{"compound": "Sn2Ru3Ta2", "space_group": "#160", "method": "ML-DFT-r2SCAN", "highest phonon frequency ω_max [cm-1]": 277}
{"compound": "MoAlO4", "space_group": "#14", "method": "ML-PBEsol+U", "summed IR intensity ΣI_IR [km/mol]": 8754}
{"compound": "amorphous Si70N30 at 2.540 g/cm³", "method": "ML-r2SCAN+rVV10", "remark": "a learned potential made the glass; the potential biases the coordination", "CN_avg": 4}
{"compound": "Ag2Sc13", "space_group": "#2", "method": "ML-DFT-r2SCAN", "absorptive part ε_2 of the complex permittivity for 633 nm light": 15}
{"compound": "Pt8Fe2Ta", "space_group": "#12", "method": "ML-DFT-r2SCAN", "ρλ along the worst axis [×10⁻¹⁶ Ω m²]": 23}
{"compound": "Pd7SrO12", "space_group": "#204", "method": "ML-r2SCAN+U", "atomic volume [A^3/atom]": 11}
{"compound": "Fe(110) (Im-3m)/ZnTe(110) (F-43m)", "method": "ML-r2SCAN+rVV10", "shortest interatomic distance across the interface [Å]": 2.5}
{"compound": "Ru2HfBa3O9", "space_group": "#194", "method": "ML-DFT-r2SCAN", "net spin moment [μB per atom]": 0.00}
{"compound": "ScAuTi2", "space_group": "#123", "method": "ML-DFT-r2SCAN", "maximum plasma energy ħω_p [eV]": 3.1}
{"compound": "In24AgGe2Bi4", "space_group": "#83", "method": "ML-r2SCAN+rVV10", "Re ε_r at 633 nm wavelength": -34}
{"compound": "PdAuSi", "space_group": "#44", "method": "ML-DFT-r2SCAN", "ε_2^inter(3 eV)": 13}
{"compound": "Al4GaPd3Ca2", "space_group": "#115", "method": "ML-DFT-r2SCAN", "elastic constant C13 [GPa]": 81}